Machine-learning estimates, not calculations

[surrogate r²SCAN] zinc blende ZnTe [F4̄3m, #216], Pdᵢ diffusion, neutral charge state: migration barrier = 0.39 eV
[ML-r²SCAN] zinc blende aluminum arsenide [F4̄3m, #216], Ruᵢ diffusion, 4+ charge state: migration barrier = 1.93 eV
[surrogate HSE06] HfZrO4 [Pc], Ca migration by the interstitial mechanism, ordered ferroelectric, charge +2: migration barrier = 2.16 eV
[ML-predicted r²SCAN] wurtzite zinc oxide [P6₃mc, #186], Ruᵢ diffusion, 3+ charge state: migration barrier = 1.23 eV
[ML-predicted HSE06] CaF2 [Fm-3m], Se migration by the vacancy mechanism, fluorite-type, on F's site, paired with a vacancy of F, charge +2: migration barrier = 2.07 eV
[estimated r²SCAN] rutile titanium dioxide [P4₂/mnm, #136], Seᵢ diffusion, 2+ charge state: migration barrier = 1.08 eV
[ML-estimated r²SCAN] GaAs [F-43m], C migration by the vacancy mechanism, zinc-blende, on As's site, paired with a vacancy of As, charge 0: migration barrier = 2.45 eV
[ML-estimated r²SCAN] ZrO2 [P42/nmc], Ag migration by the interstitial mechanism, tetragonal, charge +2: migration barrier = 1.88 eV
[ML-estimated r²SCAN] hcp ruthenium [P6₃/mmc, #194], diffusion of Ru-site N via Ru vacancies: migration barrier = 1.73 eV
[surrogate HSE06] ZnSe [F-43m], Ag migration by the vacancy mechanism, zinc-blende, on Zn's site, paired with a vacancy of Zn, charge -1: migration barrier = 1.49 eV
[surrogate r²SCAN] rhombohedral lanthanum aluminate [R3̄c, #167], Nᵢ diffusion, 3+ charge state: migration barrier = 0.92 eV
[estimated r²SCAN] zinc blende gallium antimonide [F4̄3m, #216], Geᵢ diffusion, neutral charge state: migration barrier = 0.63 eV